Surrogate-model predictions

monoclinic Ni₃Sn₄(001)/cubic ZrRh₃(100) junction; ML-estimated r²SCAN+rVV10; work of interfacial separation 4.2 J m-2